Estimates, from a fitted model

# ML-estimated modulus of elasticity [GPa]; ML-estimated volume per atom [Å³/atom]
BAg: 136 12.20
NbC₀.₂₁₇₅B₀.₆₅₂₅: 462 11.70
Ta0.7Fe0.3: 251 15.88
Mn₆Co₁₆Si₇: 256 11.29
CrBa₀.₀₁₉₄N₀.₉₅₀₆: 419 8.74
Sn₀.₈Ga₀.₂Te: 52 30.9
La₃HfN: 92 26.5
HfZr₀.₈₅V₀.₁₅WC₃: 435 11.63
orthorhombic TlBAl₂ [Pnma]: 82 16.90
Ti₀.₉₅Al₀.₀₅: 119 17.39
TiHf4BF4 [Fm-3m]: 187 14.06
ordered Zr₀.₅Ti₀.₅S₂: 63 20.8
Bi3Nb4O19Sb3: 104 13.83
La₂Sn₂S₇: 79 23.0
Nb₀.₃₆₆₁Ti₀.₄₆₅₉B₂: 572 8.68
Sc₂Ge₂O₇: 185 12.13
Hf4Ti7C4O7: 290 11.22
ordered Mg₀.₅Cd₀.₅SnN₂: 156 14.46
Dy₃VO₇: 180 12.98
GdNi₆Si₆: 229 12.98
ScBr3: 25.9 30.5
RbC₃Br₃O: 11.6 24.1
Zr₂Sm₁.₈₄Ho₀.₁₆O₇: 222 13.56
LaBiO₃: 90 16.50